| Crystal | Symmetry | Functional | Mean electron effective mass [electron masses] |
|---|---|---|---|
| trigonal La₂H₂TeS | P-3m1, No. 164 | ML-HSE06 with spin-orbit coupling where it matters, over all directions | 0.46 |
| RuSiOAs5H12F7 | Pc | ML-r²SCAN+rVV10 | 1.94 |